Machine-learning estimates, not calculations

| Formula | Functional | Interface separation energy [J/m²] |
|---|---|---|
| FeRh (110)/TbMg (110) interface | estimated r2SCAN+rVV10 | 2.88 |
| SrTl (111)/TaSb2 (10-1) interface | estimated r2SCAN+rVV10 | 1.53 |